Estimates, from a fitted model

# ML-estimated Poisson ratio; ML-estimated Debye θ [kelvin]; ML-estimated atomic volume [Å³]; ML-estimated bulk modulus [GPa]; ML-estimated highest optical phonon frequency [cm⁻¹]
Sc0.946Fe3.934Al7.94In0.06 is 0.22 550 14.42 130 410
Bi0.79Sb1.21S3 is 0.27 200 24.5 33 320
Hf0.95Zr0.05C0.87 is 0.17 550 13.06 240 590
Sc4Eu0.5Fe1.5O9 is 0.30 580 11.63 180 730
Hf3B4 is 0.15 560 11.54 220 760
ZrC0.14N0.154O0.616 is 0.28 480 12.88 210 620
AlN3Sr3 is 0.27 360 18.35 78 690
AlCo2B2 is 0.25 680 9.02 200 790
YbSc2 is 0.26 210 29.5 37 200
Ga2Dy2BaO7 is 0.28 430 13.63 140 750
ZnFe3Ge2 is 0.26 410 13.83 130 320
CrSrH4O6 is 0.32 330 11.07 38 2500
MnO1.8S0.2 (P42/mnm) is 0.33 440 11.94 110 980
hexagonal Mo2AlC (P63/mmc) is 0.26 510 12.96 210 620
AgPt2 is 0.36 260 15.50 210 190
La0.27Ho2.73NbO7 (C2221) is 0.26 430 13.35 140 860
cubic CrVSe (Fm-3m) is 0.27 340 14.96 100 290
La0.7Tm0.3 is 0.27 150 34.9 32 130
Mo6Co3Mg4Nd3O25 is 0.31 460 11.52 140 790
WVTi is 0.34 340 15.65 190 320
RhSn3Ba is 0.30 220 25.7 62 190
Fe6GePb is 0.31 310 13.60 110 280
Ni2CSe is 0.34 290 12.27 120 780
VMoW is 0.33 380 15.13 260 320
AuIn is 0.38 160 21.0 80 150
Al2BaGd2O7 is 0.25 510 12.27 160 740
Nd2Al2NiO7 is 0.27 570 10.87 180 790
Fe2Pr2SrO7 is 0.29 450 12.85 150 670
cubic Cd3N2 (Ia-3) is 0.33 280 15.51 110 490
AgFeNbHoO6 is 0.34 390 12.10 160 770
LaCoSn (Pnma) is 0.28 250 22.9 71 210
Cr3N2 is 0.26 680 9.32 270 630